CeThO4 [Fd-3m, no. 227] by ML-r²SCAN -> shear modulus 87 GPa
Ag6SiO4(SO4) [I41/amd, no. 141], B in an interstitial position (B_i) by an ML model of the study of a defect (r2SCAN, against HSE06's band edges) (remark: further charges may be stable) -> defect's formation energy in mid-gap, under the growth that favours it 5.56 eV
Ag2CdSiTeSe3 [Cm, no. 8], F dopant on a Te site (F_Te), in the growth limit that most favours this defect by ML-r2SCAN+rVV10 with HSE06 band edges (remark: further charges may be stable) -> formation energy with Fermi level in mid gap 1.21 eV
Sr21B6N20 [P2, no. 3] by ML-HSE -> estimated band gap 1.06 eV
a-GaMgOxNy (Ga:Mg = 60:40, O:N = 79:21) by ML-r²SCAN (remark: a learned potential made the glass) -> formation energy -2.05 eV/atom
TbNiGe3 [Cmmm, no. 65] by ML-r²SCAN -> resistivity at 300 K 29.0 μΩ cm
Cu4Au6F9 [C2] by ML-HSE -> estimated band gap 0.00 eV
cubic PbSe (110) covered by monoclinic CuAl (11-2) by ML-r2SCAN+rVV10 (remark: this method failed a lab check) -> work of separation 1.18 J/m²
La0.5Y0.5AlO3/NaSbO3 heterojunction grown on SrTiO3(001) by an ML model of a dielectric-dependent hybrid+SOC (remark: this method failed a lab check) -> electron barrier from the first layer into the second -3.93 eV
W3Cd on top of a-HfO2 by ML-r²SCAN (remark: a learned potential made the glass; this method failed a lab check) -> effective work function 3.85 eV
Na2Sn3WO7 [Cmm2], neutral O vacancy, O-rich by ML-r2SCAN+rVV10 -> defect formation energy 4.33 eV
K3PaNb3AgN8 [I-42d, no. 122] by ML-r²SCAN -> static permittivity 15.8